Approximate values from a learned model for known or invented materials (not simulated directly)

Within ML-r2SCAN with hybrid band edges, a Ge7Sn channel with an amorphous Be0.9Y0.1O1.05 dielectric (remark: a learned potential made the glass; this method failed a lab check) is found to have a CBO (Be0.9Y0.1O1.05 relative to Ge7Sn) of 4.1 eV.
Within ML-DFT-r2SCAN, the (11-26) rhombohedral MgCo8Zr3 surface (R3m) is found to have a γ_surf of 2.3 J m⁻².
A H_i center in tetragonal SnZr3O8 (I-42m) was studied in an ML model of the study of a defect (r2SCAN, against HSE06's band edges) (remark: further charges may be stable), where its formation energy of the defect with the Fermi level at mid-gap, under growth conditions that favour it equals 0.8 eV.
A neutral V_O center in β-zirconium oxide phosphate (O-rich) was studied in ML-r2SCAN0, where its defect formation energy equals 4.8 eV.
The (001) surface of W2NiSn5 (P4/mmm) was studied in ML-DFT-r2SCAN, where its γ_surf equals 0.7 J m⁻².
Within ML-r2SCAN+rVV10, amorphous Ge15S57Se28 (remark: a learned potential made the glass) is found to have a volumetric mass density of 3.0 g/cc.
Within ML-r2SCAN+rVV10, the (01-15) rhombohedral Cs2HfAl2Te10Pt3Au2 surface (R-3m) is found to have a VBM depth below vacuum of 4.6 eV.
BaSr9Ca2 (P4/mmm) was studied in ML-DFT-r2SCAN, where its ΔH_f equals 0.0 eV atom⁻¹.
amorphous Ti39Co35P26 oxide was studied in ML-r2SCAN+rVV10 (remark: a learned potential made the glass), where its tensile modulus equals 81 GPa.
Within ML-r2SCAN+rVV10, triclinic PdK4P2S8 (P-1) (at 300 K) is found to have a κ_lat without phonon-isotope scattering of 0.7 W/(m·K).
Within ML-r2SCAN+rVV10 with HSE06 band edges, the interface between Sb(0001) and KCl(110) (rock salt structure) is found to have a Schottky barrier Φ_n of 3.5 eV.
A Cr_Ga center in monoclinic gallium(III) sulfide (Cc) (in the growth that favours it most) was studied in ML-r2SCAN with HSE06 band edges (remark: further charges may be stable), where its formation energy (E_F = E_g/2) equals 1.4 eV.